Estimated by a model fitted to DFT

{"compound": "Mo3Ga(110) [Pm-3n]/In(110) [I4/mmm] interface", "method": "ML-estimated r²SCAN+rVV10", "separation work [J/m²]": 2.97}
{"compound": "Hf(0001) on C-ended Ti3AlC(111) (antiperovskite structure)", "method": "ML-estimated r²SCAN+rVV10", "remark": "this method has passed no lab check, and failed one on pairs that react", "ideal work of separation (W_sep) [J/m²]": 4.7}
{"compound": "LaAlO3(10-14) [R-3c]/CaPtO3(110) [Cmcm] interface", "method": "ML-estimated r²SCAN+rVV10", "separation work [J/m²]": 3.77}
{"compound": "Ru(0001) [P63/mmc]/Pt2Si(100) [I4/mmm] interface", "method": "ML-estimated r²SCAN+rVV10", "separation work [J/m²]": 4.12}
{"compound": "ZrTe2(0001) [P-3m1]/HgCdO2(100) [C2/m] interface", "method": "ML-estimated r²SCAN+rVV10", "remark": "this method failed a lab check: work of separation", "separation work [J/m²]": 0.44}
{"compound": "CaPtF6(01-12) [R-3]/BaSiF6(11-20) [R-3m] interface", "method": "ML-estimated r²SCAN+rVV10", "separation work [J/m²]": 0.32}
{"compound": "TmTl(110) [Pm-3m]/CoSi2(111) [Fm-3m] interface", "method": "ML-estimated r²SCAN+rVV10", "separation work [J/m²]": 2.56}
{"compound": "CoSn2(101) [I4/mcm]/CaCl2(010) [Pnnm] interface", "method": "ML-estimated r²SCAN+rVV10", "remark": "this method failed a lab check: work of separation", "separation work [J/m²]": 0.27}
{"compound": "NbAs2(20-1) [C2/m]/Nd2O2Se(0001) [P-3m1] interface", "method": "ML-estimated r²SCAN+rVV10", "remark": "this method failed a lab check: work of separation", "separation work [J/m²]": 0.92}
{"compound": "LiH(100) [Fm-3m]/PtF4(010) [Fdd2] interface", "method": "ML-estimated r²SCAN+rVV10", "separation work [J/m²]": 2.02}
{"compound": "Mo3Si(110) [Pm-3n]/CaF2(110) [Fm-3m] interface", "method": "ML-estimated r²SCAN+rVV10", "remark": "this method failed a lab check: work of separation", "separation work [J/m²]": 1.34}
{"compound": "MgF2(100) [P42/mnm]/CaMgC2O6(10-14) [R-3] interface", "method": "ML-estimated r²SCAN+rVV10", "separation work [J/m²]": 0.86}
{"compound": "Nb2Se(001) [C2/m]/Sr3GeO(010) [Pnma] interface", "method": "ML-estimated r²SCAN+rVV10", "remark": "this method failed a lab check: work of separation", "separation work [J/m²]": 1.17}
{"compound": "V5Si3(101) [I4/mcm]/MgTa2O6(101) [P42/mnm] interface", "method": "ML-estimated r²SCAN+rVV10", "remark": "this method failed a lab check: work of separation", "separation work [J/m²]": 2}
{"compound": "Mo(100) [Im-3m]/Ba2BiSbO6(01-12) [R-3] interface", "method": "ML-estimated r²SCAN+rVV10", "remark": "this method failed a lab check: work of separation", "separation work [J/m²]": 1.14}
{"compound": "Na2S(111) [Fm-3m]/SnO2(110) [P42/mnm] interface", "method": "ML-estimated r²SCAN+rVV10", "separation work [J/m²]": 0.64}
{"compound": "Ce(111) on a LaInO3(001) (orthorhombic perovskite structure) substrate", "method": "ML-estimated r²SCAN+rVV10", "remark": "this method failed a lab check: a work of adhesion's change between two substrates", "ideal work of separation (W_sep) [J/m²]": 3.29}
{"compound": "Cmcm ZrGe2(010) on Fm-3m Ag(100)", "method": "ML-estimated r²SCAN+rVV10", "separation work [J/m²]": 2.25}
{"compound": "CoPt(100) [P4/mmm]/NbSb2(20-1) [C2/m] interface", "method": "ML-estimated r²SCAN+rVV10", "separation work [J/m²]": 3.25}
{"compound": "Mo(110) [Im-3m]/SrTl(111) [Pm-3m] interface", "method": "ML-estimated r²SCAN+rVV10", "separation work [J/m²]": 2.22}
{"compound": "Ni3Sn4(100) [C2/m]/B6P(01-12) [R-3m] interface", "method": "ML-estimated r²SCAN+rVV10", "remark": "this method failed a lab check: work of separation", "separation work [J/m²]": 3.14}
{"compound": "I4/mmm WSi2(001) on R-3m YOF(0001)", "method": "ML-estimated r²SCAN+rVV10", "remark": "this method failed a lab check: work of separation", "separation work [J/m²]": 0.51}
{"compound": "Ga2O3(0001) [R-3c]/Si2N2O(010) [Cmc21] interface", "method": "ML-estimated r²SCAN+rVV10", "separation work [J/m²]": 2.55}
{"compound": "Pm-3m ErMg(110) on Pm-3m NdCd(111)", "method": "ML-estimated r²SCAN+rVV10", "separation work [J/m²]": 1.98}
{"compound": "Fddd TiGe2(010) on C2/m ZnV2O6(10-1)", "method": "ML-estimated r²SCAN+rVV10", "remark": "this method failed a lab check: work of separation", "separation work [J/m²]": 1.13}
{"compound": "NaHF2(01-12) [R-3m]/SrSe(100) [Fm-3m] interface", "method": "ML-estimated r²SCAN+rVV10", "separation work [J/m²]": 0.43}
{"compound": "Fm-3m NbC(100) on I4/mcm Mo5Si3(101)", "method": "ML-estimated r²SCAN+rVV10", "separation work [J/m²]": 2.71}
{"compound": "LuIr2(110) [Fd-3m]/CuGaS2(110) [I-42d] interface", "method": "ML-estimated r²SCAN+rVV10", "remark": "this method failed a lab check: work of separation", "separation work [J/m²]": 2.42}
{"compound": "Ni2Si(001) [Pnma]/SbI3(10-11) [R-3] interface", "method": "ML-estimated r²SCAN+rVV10", "remark": "this method failed a lab check: work of separation", "separation work [J/m²]": 1.26}
{"compound": "Fm-3m LaN(100) on Fm-3m LiCl(100)", "method": "ML-estimated r²SCAN+rVV10", "separation work [J/m²]": 0.75}
{"compound": "TiW(110) [Fd-3m] [bcc (110)]/HfN(100) [Fm-3m] interface", "method": "ML-estimated r²SCAN+rVV10", "separation work [J/m²]": 2.86}
{"compound": "K(110) on a Ti-terminated CaTiO3(010) (orthorhombic perovskite structure) substrate", "method": "ML-estimated r²SCAN+rVV10", "remark": "this method failed a lab check: a work of adhesion's change between two substrates", "ideal work of separation (W_sep) [J/m²]": 0.99}